Estimated by a model fitted to DFT

crystal, method, remark, work of separation [J/m²]
orthorhombic HfSi₂ (010) covered by hexagonal VB₂ (101̄2), estimated r2SCAN+rVV10, -, 3.83
orthorhombic InBr (010) covered by tetragonal CoPt (100), estimated r2SCAN+rVV10, this method failed a lab check: work of separation, 1.21
rhombohedral NdAlO₃ (112̄0) covered by rhombohedral BaGeF₆ (101̄0), estimated r2SCAN+rVV10, -, 0.67
orthorhombic PtGe (101) covered by trigonal TiSe₂ (0001), estimated r2SCAN+rVV10, -, 0.82
trigonal ZrS₂ (0001) covered by cubic C (100), estimated r2SCAN+rVV10, -, 1.53
Cr (110) deposited on scheelite-structured BaWO₄ (101), estimated r2SCAN+rVV10, this method failed a lab check: a work of adhesion's change between two substrates, 0.7
P-3m1 Mg3Sb2(10-11) on F-43m BP(110), estimated r2SCAN+rVV10, -, 0.68
orthorhombic In₄Se₃ (010) covered by cubic ScPt₃ (100), estimated r2SCAN+rVV10, this method failed a lab check: work of separation, 1.39
rhombohedral RbDyS₂ (101̄4) covered by cubic LaPb₃ (110), estimated r2SCAN+rVV10, this method failed a lab check: work of separation, 0.88
orthorhombic Bi₂MoO₆ (120) covered by face-centered cubic Pt (110), estimated r2SCAN+rVV10, this method failed a lab check: work of separation, 1.39
trigonal BaMg₂Bi₂ (0001) covered by rhombohedral B₁₃C₂ (0001), estimated r2SCAN+rVV10, this method failed a lab check: work of separation, 1.67
Mo (110) deposited on ilmenite-structured ZnTiO₃ (101̄4), estimated r2SCAN+rVV10, this method failed a lab check: a work of adhesion's change between two substrates, 2.14